Machine-learning estimates for possibly hypothetical materials.

YIr on Si(110), with segregated Zr; ML-DFT-r2SCAN; interface energy -0.35 J/m²
AlGaN2(0001)–Ti3SiC2 interface; ML-DFT-r2SCAN; interface energy -1.62 J/m²
CdS(10-10)–TaSn2 interface; ML-DFT-r2SCAN; interface energy 0.67 J/m²
6H-SiC(0001)–ScCu2Ga interface; ML-DFT-r2SCAN; interface energy 1.23 J/m²
CuS2 on diamond(001); ML-DFT-r2SCAN; interface energy 3.63 J/m²
K on ZnTe(001); ML-DFT-r2SCAN; interface energy -2.10 J/m²
Cd2SeTe(001)–ZrC interface; ML-DFT-r2SCAN; interface energy 0.26 J/m²
ZnO(0001)–ZrB12 interface; ML-DFT-r2SCAN; interface energy -1.26 J/m²
CdZnTe2(110)–ScCu interface; ML-DFT-r2SCAN; interface energy -0.49 J/m²
SiGe(110)–Ta5Si3 interface; ML-DFT-r2SCAN; interface energy 1.48 J/m²
HfSi2 on BeTe(001); ML-DFT-r2SCAN; interface energy 0.47 J/m²
Cd2SeTe(110)–Sc3Si5 interface; ML-DFT-r2SCAN; interface energy -0.04 J/m²
AlSb(001)–MoAl5 interface; ML-DFT-r2SCAN; interface energy 1.28 J/m²
GaN(0001)–GdSi interface; ML-DFT-r2SCAN; interface energy 0.55 J/m²
AlN(0001)–Ni interface; ML-DFT-r2SCAN; interface energy 2.54 J/m²
β-Ga2O3(-201)–NiAl interface; ML-DFT-r2SCAN; interface energy -1.74 J/m²
α-Ga2O3(0001)–Zr3Si2 interface; ML-DFT-r2SCAN; interface energy -3.57 J/m²
CdZnTe2(001)–YCu5 interface; ML-DFT-r2SCAN; interface energy 0.06 J/m²
GaN(0001)–SrGe interface; ML-DFT-r2SCAN; interface energy 1.27 J/m²
N-terminated diamond(100)–Sb interface; ML-DFT-r2SCAN; interface energy 3.59 J/m²
Ga2AsSb(001)–NbIr interface; ML-DFT-r2SCAN; interface energy 0.91 J/m²
Ca5Au3 on β-Ga2O3(001); ML-DFT-r2SCAN; interface energy -2.98 J/m²
GaN(10-10)–TiNi2Ga interface; ML-DFT-r2SCAN; interface energy 1.01 J/m²
AlSb(110)–ZrRh3 interface; ML-DFT-r2SCAN; interface energy 0.01 J/m²
ZnTe(110)–Bi interface; ML-DFT-r2SCAN; interface energy 0.52 J/m²
3C-SiC(100)–HfSn interface; ML-DFT-r2SCAN; interface energy 1.58 J/m²
GaAs(100)–PtZn interface; ML-DFT-r2SCAN; interface energy 0.90 J/m²
Ga2AsSb(110)–Gd interface; ML-DFT-r2SCAN; interface energy -3.16 J/m²
AlN(000-1)–Co interface; ML-DFT-r2SCAN; interface energy 3.29 J/m²
AlN(10-10)–YSe interface; ML-DFT-r2SCAN; interface energy 1.35 J/m²
ZnTe(001)–RuO2 interface; ML-DFT-r2SCAN; interface energy -0.50 J/m²
Ge(111)–Pt3Zn interface; ML-DFT-r2SCAN; interface energy -0.40 J/m²